Machine-learning estimates for possibly hypothetical materials.

According to ML-r²SCAN, tetragonal Sn<sub>3</sub>AgHf<sub>8</sub> (P4/mmm) has a cohesive energy with SOC of 5.3 eV per atom.

At the ML-r²SCAN level, tetragonal CaIrSbGa<sub>4</sub> (P4/mmm) shows a cohesive energy with SOC of 3.6 eV per atom.

At the ML-r²SCAN level, cubic SnIrRuTi (F-43m) shows a cohesive energy with SOC of 5.6 eV per atom.

At the ML-r²SCAN level, rhombohedral Hg<sub>12</sub>NiCo<sub>3</sub> (R-3) shows a cohesive energy with SOC of 1.7 eV per atom.

According to ML-r²SCAN, Ca3Ag2Li3 (Cmcm) has a cohesive energy with SOC of 2.3 eV per atom.

According to ML-r²SCAN, hexagonal Cu<sub>2</sub>RhSc (P6<sub>3</sub>mc) has a cohesive energy with SOC of 4.7 eV per atom.

At the ML-r²SCAN level, orthorhombic Ta<sub>2</sub>Hf<sub>4</sub>C<sub>3</sub>Sb<sub>3</sub> (Cmmm) shows a cohesive energy with SOC of 6.5 eV per atom.

At the ML-r²SCAN level, orthorhombic PdNa<sub>2</sub>KO<sub>2</sub> (Pnnm) shows a cohesive energy with SOC of 3.2 eV per atom.

At the ML-r²SCAN+rVV10 level, monoclinic GaTlH<sub>2</sub>Se<sub>2</sub> (C2/m) shows a cohesive energy with SOC of 2.8 eV per atom.

According to ML-r²SCAN, BaCaMgHfO6 (R3m) has a cohesive energy with SOC of 5.8 eV per atom.

At the ML-r²SCAN level, Sc3Sb2 (Pnma) shows a cohesive energy with SOC of 4.4 eV per atom.

According to ML-r²SCAN+rVV10, orthorhombic Er<sub>4</sub>GeTe<sub>3</sub> (Cmmm) has a cohesive energy with SOC of 5.0 eV per atom.

According to ML-r²SCAN+rVV10, trigonal Zn<sub>2</sub>TeSe (P3m1) has a cohesive energy with SOC of 2.7 eV per atom.

According to ML-r²SCAN, monoclinic HfPt<sub>6</sub>Ca<sub>2</sub>Si (C2/m) has a cohesive energy with SOC of 5.6 eV per atom.

According to ML-r²SCAN, trigonal Zn<sub>2</sub>Ni<sub>2</sub>CaGe (P-3m1) has a cohesive energy with SOC of 3.3 eV per atom.

At the ML-r²SCAN level, monoclinic Rh<sub>2</sub>Ni<sub>2</sub>Mo (C2/m) shows a cohesive energy with SOC of 5.2 eV per atom.

According to ML-r²SCAN, tetragonal Cu<sub>12</sub>Pt<sub>3</sub>Mn (P4/mmm) has a cohesive energy with SOC of 4.2 eV per atom.

According to ML-r²SCAN, cubic LiCd<sub>3</sub>B<sub>6</sub>W (Pm-3m) has a cohesive energy with SOC of 4.4 eV per atom.

According to ML-r²SCAN+rVV10, C13H11Cl2N2Sb (P-1) has a cohesive energy with SOC of 5.0 eV per atom.

According to ML-r²SCAN, orthorhombic Au<sub>5</sub>PZn<sub>2</sub> (Cmmm) has a cohesive energy with SOC of 3.1 eV per atom.

At the ML-r²SCAN level, tetragonal Zn<sub>4</sub>Au<sub>3</sub>NiCa<sub>2</sub> (P-4m2) shows a cohesive energy with SOC of 3.0 eV per atom.

According to ML-r²SCAN, tetragonal PbTiZr (I4/mmm) has a cohesive energy with SOC of 4.4 eV per atom.

At the ML-r²SCAN+rVV10 level, monoclinic TaOFBrCl (C2/m) shows a cohesive energy with SOC of 5.3 eV per atom.

According to ML-r²SCAN+rVV10, tetragonal BaLiPo<sub>2</sub> (P4/nmm) has a cohesive energy with SOC of 3.0 eV per atom.